Estimates, from a fitted model

Columns: ML-estimated elastic stiffness constant C33 [GPa]; ML-estimated enthalpy of formation ΔH_f [eV atom⁻¹]; ML-estimated Debye temperature θ_D [K]; ML-estimated compression modulus [GPa]; ML-estimated rigidity [GPa]
LiBrO3 is 54 -0.74 322 30.4 19
Ta5Al3 is 320 -0.27 323 182 90
K3NaCr2S8 is 31 -0.98 217 18.4 8
RbAl3 is 69 -0.09 306 34.9 21
YZnPt3 is 250 -0.89 264 158 64
IrB2 [P63/mmc] is 722 -0.17 439 315 120
LaCoTe0.98S0.02 [P-62m] is 110 -0.96 213 66 28
BiS is 43 -0.30 165 40.1 18
Li3NaCr2O8 [P-3m1] is 90 -2.06 424 44.8 23
Al0.2Y0.8N is 310 -1.78 551 161 100
B2SnMo5 is 370 -0.26 431 247 120
Fe2Nb0.05As0.95 is 210 -0.15 305 153 39
NaLu0.5Sm0.5S2 is 80 -2.07 297 48.7 32
Sr3Be2Se5 is 100 -1.72 266 51 28
CrGa2 is 160 -0.12 330 90 46
Mg0.035Zr0.0245Ti0.0105Al0.93N is 330 -1.62 884 192 110
SrLiDyClF5 is 90 -3.82 336 65 30
Cu0.96Si0.04 is 210 -0.02 351 145 51
CaIF [P4/nmm] is 20 -3.03 207 24.2 15
NbN2 is 673 -0.73 710 337 200
H1.8O0.2 is 5.7 -0.11 213 2.63 2.4
TiB1.9306P0.0394 is 450 -1.08 1197 249 260
La1.88Sr0.12CuO4 is 260 -2.94 415 136 70
Cs5Cu3AgI3Cl9 is 33 -1.39 135 15.5 6.8